Machine-learning estimates, not calculations

formula, case, method, result
alpha-quartz germanium dioxide, pair made of a Ti-for-Ge substitution and a P-for-Ge substitution (TiGe–PGe), ML-predicted HSE06, binding energy of the complex (positive = bound) for (P_{Ge}-Ti_{Ge})^-1 from P_{Ge}^-1 + Ti_{Ge}^0 0.81 eV
low quartz (silica), pair made of the Na interstitial and the Na interstitial (Na_{i}–Na_{i}), estimated HSE06, binding energy of the complex (positive = bound) for Fermi energy at the valence band edge -1.08 eV